# Predictions of a model fitted to DFT for materials that may not exist (not simulated directly)

formula	space group	method	interband ε2 (2 eV)
AlHoPt	P6̄2m, #189	ML-r²SCAN	14
AgBa₃Mg₆Rh₄Zn₄	C2/m, #12	ML-r²SCAN	14
BSbSn	Cmcm, #63	ML-r2SCAN+rVV10	23
Ba6RhAg2	P21/c	ML-r²SCAN	9
Cu₂Mg₈Rh	C2/m, #12	ML-r²SCAN	17
Ir₈Zn	I4/mmm, #139	ML-r²SCAN	37
Ag₈PdZn₂	P1, #1	ML-r²SCAN	3.9
ScLa2Pt4Ga3	P-4m2	ML-r²SCAN	13
Y6SbS8	Fm-3m	ML-r²SCAN	1.7
BaPt4Ag2	I4/mmm	ML-r²SCAN	17
Fe₆₄RhSi₆₃	Pm3̄m, #221	ML-r²SCAN	20
GaGeNb	P4/nmm, #129	ML-r²SCAN	17
Al5W4B	P4/mmm	ML-r²SCAN	17
CaCu₂Mg₃	P6/mmm, #191	ML-r²SCAN	7
MgRu₅Ti₄	P4/mmm, #123	ML-r²SCAN	30
CCoLa₂Ni	P4/mmm, #123	ML-r²SCAN	20
Sc3Mo2Au	P-3m1	ML-r²SCAN	21
ordered Hf₃Al₁.₅In₁.₅AtIr₂	P6̄2m, #189	ML-r²SCAN	19
Tm3CuRe3Sn3Ge9	C2	ML-r²SCAN	21
Pd₁₂Pt₃Rh	P4/mmm, #123	ML-r²SCAN	20
Al₄PtYb	Cmcm, #63	ML-r²SCAN	21
Ti4ScNi5Ge5	R3m	ML-r²SCAN	24
AlAu₅Zn₂	Cm, #8	ML-r²SCAN	15
Ir₂Mg₁₃Pd₂Sc₂	I4̄3m, #217	ML-r²SCAN	17